A fitted model's guesses for possibly hypothetical materials

compound & symmetry & method & mean electron effective mass [electron masses] \\
\hline
Mg$_4$Lu$_4$ClO$_8$F$_3$ & P-1, no. 2 & ML-r2SCAN meta-GGA & 0.49 \\